- Te₀.₄₁Zr₀.₄Al₀.₁₉O₁.₂₃N₀.₄₅ glass: ML-r2SCAN+rVV10 (remark: a learned potential made the glass) Young's modulus 94 GPa
- Ba₆Ca₆Sb₄PdRh in P6̄2m, #189: ML-r²SCAN rigidity modulus 18.3 GPa
- TaNi2Ga on CdZnTe2(001): ML-r2SCAN with HSE06 band edges (remark: this method failed a lab check) electron injection barrier 0.75 eV
- Sb in R3̄m, #166, Rh as a dilute alloying solute: ML-r2SCAN+rVV10 solution enthalpy referenced to the pure solute element 0.23 eV
- SnTiO₃ in Cmc2₁, #36: ML-HSE06 enthalpy of formation -2.36 eV per atom
- C₁₄H₁₂O₄S in P2₁/c, #14: ML-r2SCAN+rVV10 incompressibility 12.9 GPa
- FeSnSbO6 in P-31c: ML-r2SCAN+U and HSE06 ε(0) 15.3
- ordered Cs₁.₅K₀.₅LiPO₄ in P4̄, #81: ML-r²SCAN clamped-ion dielectric permittivity ε(∞) 2.58
- GaP(110) with a NbS overlayer: ML-r²SCAN γ_int 0.41 J/m²
- As₄₁Se₂₅Te₂₁Ga₁₃ glass: ML-r2SCAN+rVV10 (remark: a learned potential made the glass) Young's modulus 23.4 GPa
- crystalline Hf₃TaC₄/amorphous HfO₂ stack: ML-r²SCAN (remark: a learned potential made the glass; this method failed a lab check) effective gate work function φm,eff 4.08 eV
- TiO₂-doped P₂O₅ glass (24.6 mol% TiO₂): ML-r²SCAN (remark: a learned potential made the glass) static dielectric constant 7.10
- Y3AgGeS7 in P63, at 300 K: ML-r²SCAN isotopically pure lattice thermal conductivity 1.61 W/m·K
- Hf4Hg2N in Fd-3m, (210) surface: ML-PBEsol surface energy 1.74 J/m²
- ordered Si₀.₃₇₅Sn₀.₁₂₅Ge₀.₅O₂ in R3m, #160, phosphorus substitutional on germanium (PGe): ML-r2SCAN with HSE06 band edges (remark: further charges may be stable) acceptor level (0/-) above Ev 4.69 eV
- Ce(111)–CaF₂(111) interface: ML-r2SCAN+rVV10 with HSE06 band edges electron injection barrier 2.20 eV
- Fm3̄m TiN(100) on Pm3̄m CsPbBr₃(100): ML-r2SCAN+rVV10 with HSE06 band edges (remark: this method failed a lab check) electron injection barrier -0.49 eV
- InSb₀.₂₅As₀.₇₅/GaSb heterostructure on a (001) Al₀.₉₃₇₅Ga₀.₀₆₂₅Sb substrate: ML-HSE06 with spin–orbit coupling (remark: this method failed a lab check) VBM of InAs₀.₇₅Sb₀.₂₅ relative to GaSb -0.34 eV
- Ta₂O₅-BaO glass (26.1 mol% BaO, balance Ta₂O₅): ML-r2SCAN+rVV10 (remark: a learned potential made the glass) mass density 7.31 g/cm3
- ZnAu₂SiS₄ in P4̄2c, #112: ML-r2SCAN+rVV10 effective mass of holes 0.77 mₑ
- NdHS in P-6m2: ML-r²SCAN isotopically pure average lattice thermal conductivity at 300 K (r2SCAN, BTE) 21.9 W/m·K
- Mo₃₁O₄₅(TeO₃) in R3, #146: ML-r2SCAN+U (remark: without LO-TO splitting) top zone-centre optical mode 706 cm^-1
- Rh₃GaB in P6₃/mmc, #194: ML-r²SCAN incompressibility 220 GPa
- amorphous In49Sn35Ga16 oxide: ML-r2SCAN+rVV10 (remark: a learned potential made the glass) mass density 6.57 g/cm3
- Im3̄ IrP₃(110)/Ia3̄ Lu₂O₃(110) junction: ML-r2SCAN+rVV10 with HSE06 band edges VBM of IrP₃ relative to Lu₂O₃ 3.85 eV
- bilayer TlVTe₃: ML-r2SCAN+rVV10 (remark: this method failed a lab check) ideal work of separation 0.371 J/m²
- ordered Ba₀.₇₅Ca₀.₂₅CuO₂(010) in Pmmm, #47, from the bulk band edges: ML-HSE06 E_vac − E_VBM 5.51 eV
- C₇₂O₁₃N₁₀Pb₅ glass (3.003 g/cm3): ML-r2SCAN+rVV10 (remark: a learned potential made the glass) ΔE_form 0.18 eV per atom
- amorphous Ge23Ga6Te71: ML-HSE06 (remark: a learned potential made the glass) predicted bandgap without tail states 1.25 eV
- Fr₂Tl₃Ir₃O₁₄ in C2/m, #12: ML-r²SCAN enthalpy of formation -0.92 eV per atom
- Hf2SiO6 in P2/c: ML-r²SCAN predicted bandgap energy 5.25 eV
- Ag₄Cd₈Pb in I4/mmm, #139: ML-r²SCAN ωp 5.54 eV